## amorphous SiO2/HfO2 with an oxide layer of 50% W and 50% Sr
ML-r2SCAN results
remark: a learned potential made the glass; this method failed a lab check; the HfO2 is largely crystalline
gate threshold voltage shift: -0.67 V

## ErCoO3 [P6_3cm]
ML-r2SCANh results
remark: without LO-TO splitting
highest Γ-point phonon frequency: 721 cm^-1

## ScGa3 [Pm-3m]
ML-r2SCAN results
orientation-averaged linear expansion coefficient α(300 K): 17 ×10⁻⁶ K⁻¹

## Si0.125Ge0.875/In0.125Al0.8125Ga0.0625As0.625P0.25Sb0.125 on GaAs(001)
ML-HSE06+SOC results
remark: this method failed a lab check
band offset VBM(Si0.125Ge0.875) − VBM(In0.125Al0.8125Ga0.0625As0.625P0.25Sb0.125): 0.8 eV

## TaIr3 deposited on GaAs(110)
ML-r2SCAN results
interface energy E_int: 1.3 J/m2

## non-crystalline Si0.536C0.214N0.25:H (16 at.% H, mass density 2.388 g cm⁻³)
ML-r2SCAN results
remark: a learned potential made the glass
zero-frequency dielectric constant: 9

## HfZn2Ge2 [Cmcm], neutral Zn vacancy, zinc-rich environment
ML-r2SCAN results
energy of formation: 0.3 eV

## ordered Sc4Si0.125Ge0.875Ru3 [P4/mmm]
ML-PBEsol results
bulk elastic modulus: 139 GPa